Within ML-DD-r2SCANH with spin-orbit coupling, Li3Zn6In7S18 (lithium zinc indium sulfide) [P21/m, No. 11] is found to have a DD-r²SCANH Eg(min. direct) − Eg(fundamental) of 0.002 eV. Within ML-DD-r2SCANH with spin-orbit coupling, NaSbO3 [R-3] is found to have a DD-r²SCANH Eg(min. direct) − Eg(fundamental) of 0.155 eV. Ba2HfSe4 [I4/mmm] was studied in ML-DD-r2SCANH with spin-orbit coupling, where its DD-r²SCANH Eg(min. direct) − Eg(fundamental) equals 0.099 eV. Within ML-DD-r2SCANH with spin-orbit coupling, SrLa2Al2O7 (strontium lanthanum aluminum oxide) [I4/mmm, No. 139] is found to have a DD-r²SCANH Eg(min. direct) − Eg(fundamental) of 0.139 eV. Within ML-DD-r2SCANH with spin-orbit coupling, Sr2Ca3Ge2N6 [C2/m, No. 12] is found to have a DD-r²SCANH Eg(min. direct) − Eg(fundamental) of 0.029 eV. Within ML-DD-r2SCANH with spin-orbit coupling, Zn2Sn3S8 (zinc tin sulfide) [C2/m, No. 12] is found to have a DD-r²SCANH Eg(min. direct) − Eg(fundamental) of 0.077 eV. ordered Na0.5Li0.5AlTe2 [I-42m, No. 121] was studied in ML-DD-r2SCANH with spin-orbit coupling, where its DD-r²SCANH Eg(min. direct) − Eg(fundamental) equals 0.005 eV. Sr2NiTeO6 [P-1] was studied in ML-DD-r2SCANH with spin-orbit coupling, where its DD-r²SCANH Eg(min. direct) − Eg(fundamental) equals 0.088 eV. Within ML-DD-r2SCANH with spin-orbit coupling, Pd6Ga2S9 (palladium gallium sulfide) [F222, No. 22] is found to have a DD-r²SCANH Eg(min. direct) − Eg(fundamental) of 0.051 eV. Within ML-DD-r2SCANH with spin-orbit coupling, Rb2SiTe3 [Fdd2, No. 43] is found to have a DD-r²SCANH Eg(min. direct) − Eg(fundamental) of 0.036 eV. Within ML-DD-r2SCANH, La2Gd2Ti4Se7O7 [Cc, No. 9] is found to have a DD-r²SCANH Eg(min. direct) − Eg(fundamental) of 0.016 eV. Within ML-DD-r2SCANH with spin-orbit coupling, luzonite-type In0.25Ga0.75N is found to have a DD-r²SCANH Eg(min. direct) − Eg(fundamental) of 0.000 eV. Within ML-DD-r2SCANH with spin-orbit coupling, K4Ba4Mg3S8O5 [I41/a, No. 88] is found to have a DD-r²SCANH Eg(min. direct) − Eg(fundamental) of 0.017 eV. CsYO2 (cesium yttrium oxide) [I-42d, No. 122] was studied in ML-DD-r2SCANH with spin-orbit coupling, where its DD-r²SCANH Eg(min. direct) − Eg(fundamental) equals 0.030 eV. Within ML-DD-r2SCANH with spin-orbit coupling, (NH3OH)3PO4 [R3c, No. 161] is found to have a DD-r²SCANH Eg(min. direct) − Eg(fundamental) of 0.024 eV. Within ML-DD-r2SCANH with spin-orbit coupling, KNiO2 [Cmcm] is found to have a DD-r²SCANH Eg(min. direct) − Eg(fundamental) of 0.050 eV. NaGaSe2 [I41/amd] was studied in ML-DD-r2SCANH with spin-orbit coupling, where its DD-r²SCANH Eg(min. direct) − Eg(fundamental) equals 0.139 eV. Within ML-DD-r2SCANH with spin-orbit coupling, Sn4SiSe6 [Cc, No. 9] is found to have a DD-r²SCANH Eg(min. direct) − Eg(fundamental) of 0.115 eV. Sr3Ge2Si2Te [P21/m, No. 11] was studied in ML-DD-r2SCANH with spin-orbit coupling, where its DD-r²SCANH Eg(min. direct) − Eg(fundamental) equals 0.069 eV. BaLu2Ta2O9 [I4/mmm] was studied in ML-DD-r2SCANH with spin-orbit coupling, where its DD-r²SCANH Eg(min. direct) − Eg(fundamental) equals 0.208 eV. Within ML-DD-r2SCANH with spin-orbit coupling, Sc2CuAgHg2S6 [P1, No. 1] is found to have a DD-r²SCANH Eg(min. direct) − Eg(fundamental) of 0.073 eV. Within ML-DD-r2SCANH with spin-orbit coupling, CaBi4O8 (calcium bismuth oxide) [P-1, No. 2] is found to have a DD-r²SCANH Eg(min. direct) − Eg(fundamental) of 0.125 eV. CdAlSbTe [R3m] was studied in ML-DD-r2SCANH with spin-orbit coupling, where its DD-r²SCANH Eg(min. direct) − Eg(fundamental) equals 0.000 eV. Within ML-DD-r2SCANH with spin-orbit coupling, HgAs2S4 [Pc] is found to have a DD-r²SCANH Eg(min. direct) − Eg(fundamental) of 0.142 eV. Within ML-DD-r2SCANH with spin-orbit coupling, Fr3LaF6 [P21/c] is found to have a DD-r²SCANH Eg(min. direct) − Eg(fundamental) of 0.018 eV. C13H18O2 [P42/n, No. 86] was studied in ML-DD-r2SCANH, where its DD-r²SCANH Eg(min. direct) − Eg(fundamental) equals 0.033 eV. Within ML-DD-r2SCANH with spin-orbit coupling, Ca4TeS3 [R3m] is found to have a DD-r²SCANH Eg(min. direct) − Eg(fundamental) of 0.000 eV. Within ML-DD-r2SCANH with spin-orbit coupling, ordered SrAl0.25Ga0.75ClO2 [C2/m, No. 12] is found to have a DD-r²SCANH Eg(min. direct) − Eg(fundamental) of 0.019 eV. Within ML-DD-r2SCANH with spin-orbit coupling, Li2Mg2SiBi4Te11 [R32, No. 155] is found to have a DD-r²SCANH Eg(min. direct) − Eg(fundamental) of 0.068 eV. Within ML-DD-r2SCANH, K2LiAlP2 (potassium lithium aluminum phosphide) [Ibam, No. 72] is found to have a DD-r²SCANH Eg(min. direct) − Eg(fundamental) of 0.218 eV. Within ML-DD-r2SCANH with spin-orbit coupling, ordered Rb0.5K0.5FeS2 [C2, No. 5] is found to have a DD-r²SCANH Eg(min. direct) − Eg(fundamental) of 0.112 eV. Within ML-DD-r2SCANH with spin-orbit coupling, LiIn5Hf2(BO3)8 [R-3] is found to have a DD-r²SCANH Eg(min. direct) − Eg(fundamental) of 0.125 eV.